Surrogate-model predictions for possibly hypothetical materials.

ML-r²SCAN+U gives CrV(P₂O₇)₂ in P1 a conduction-band effective mass of 4.4 m₀. ML-r²SCAN+rVV10 predicts that ordered Sr₀.₅Ca₀.₅Se₂ in P4/nbm has a conduction-band effective mass of 0.47 m₀. ML-r²SCAN+U predicts that SnPtF₆ in R3m has a conduction-band effective mass of 1.51 m₀. ML-r²SCAN+rVV10 predicts that C₁₃H₈AuO₃Te₂ in C2 has a conduction-band effective mass of 3.3 m₀.